Estimates, from a fitted model

# ML-estimated thermal conductivity λ [W/(m K)]; ML-estimated average volume per atom [Å³]; ML-estimated enthalpy of formation [eV/atom]; ML-estimated volume modulus [GPa]
CaTiS3 1.00 20.1 -1.80 71
LiCu(CO3)(OH) 2.60 9.70 -1.48 51
NaAgS 0.92 20.1 -0.70 44.8
KGd(TeO4)2 2.78 14.45 -1.92 76
CuF 2.26 13.38 -1.20 62
Ga2Sn2Te5 0.82 30.7 -0.37 29.9
Co3B2P5 14.4 11.71 -0.46 177
HoLuO3 (Pnma) 2.66 13.46 -3.90 162
Cs3KCoBrCl5 0.57 33.1 -1.91 16.7
SrClPbBiS3 0.67 26.2 -1.16 38.9
TmGa5Ni 36.8 16.98 -0.48 94
La5As3 4.03 29.0 -1.30 65
CuGeS 1.58 17.61 -0.26 64
B0.04Bi1.96Se3 0.80 28.2 -0.29 40.6
Na2Cu6Sn4Hg3F28 0.78 14.12 -2.14 48.9
FeGe3As4 3.61 20.2 -0.12 73
MgGa2GeSe6 1.18 25.2 -0.80 38.2
NbCu3Se0.45S3.55 2.88 20.4 -0.70 44.7
BiAsSe3 0.62 26.1 -0.21 37.9
AgAs2 3.97 20.9 0.01 65
Lu2Si0.6Ge1.4O7 3.46 12.06 -3.12 170
Ca2Cd2In2Se7 0.99 27.7 -1.10 37.9
NBr3 1.33 29.6 0.20 8.0
Na2Si3P3 5.9 21.3 -0.42 44.2
TaAlTe4 1.43 29.0 -0.48 27.4
Eu3B4S9 2.60 20.1 -1.29 44.9
TeS2 (P-3m1) 1.95 25.8 0.01 18.2
Cu3NbTe3.87Se0.13 2.86 25.8 -0.35 35.0
RbBr0.6Cl0.4 1.96 38.6 -2.12 15.4
TlAg9S5 0.219 20.3 -0.14 54
Ca0.76Sr0.24F2 4.20 14.10 -4.23 78
In0.9Pb0.1 (I4/mmm) 34.0 26.3 -0.05 40.3